A fitted model's guesses for materials that may not exist (not first-principles results)

P4/mbm YB4(100) on Pm-3m SrTiO3(110) | ML-r2SCAN+rVV10 | interface dipole potential -0.2 eV